Estimates from a network trained on simulations for real and hypothetical materials:

With ML-r2SCAN+rVV10, we obtain for Fm-3m Rh(111) on R-3m CuGaO2(11-20) (remark: this method failed a lab check) an interface separation energy of 1.95 J m-2.